a BaGdNb$_2$O$_3$N$_3$(210) slab [#7] was studied in ML-r2SCAN, where its E$_{surf}$ equals 1.27 J m-2.
Within ML-r2SCAN+U, Y$_7$GeMo$_8$O$_{32}$ [#1] is found to have a predicted band gap E$_g$ of 1.32 eV.
single-layer MoSi$_2$N$_4$ contacted by TaN (110) was studied in ML-r2SCAN+rVV10 with HSE06 band edges (remark: this method failed a lab check), where its electron barrier height equals -0.01 eV.
the Cu host with Tc solute at T = 400 K was studied in ML-r2SCAN, where its free energy of solute segregation to grain boundaries equals -0.31 eV.
Within ML-r2SCAN, an Ir$_2$Si$_3$(20-21) slab [#194] is found to have an E$_{surf}$ of 1.50 J m-2.
O$_{Ge}$ in Hf$_2$GeO$_6$ [#15] (in the growth limit that most favours this defect) was studied in ML-r2SCAN with HSE06 band edges (remark: further charges may be stable), where its defect formation energy with E$_F$ halfway between the VBM and CBM equals 4.91 eV.
the In$_{0.3125}$Al$_{0.6875}$N/Al$_{0.1875}$Ga$_{0.8125}$N heterojunction on GaN(10−10) was studied in ML-HSE06 + spin-orbit coupling (remark: this method failed a lab check), where its CBO (Al$_{0.1875}$Ga$_{0.8125}$N − In$_{0.3125}$Al$_{0.6875}$N) equals 0.37 eV.
Sr$_4$BiAsN [#63] was studied in ML-r2SCAN+rVV10, where its B$_0$ equals 42.9 GPa.